ML-r2SCAN+rVV10 predicts that Ni2B2S5 (P-3m1, no. 164) (absolute temperature 300 K) has an isotopically pure lattice thermal conductivity of 25.8 W/(m K).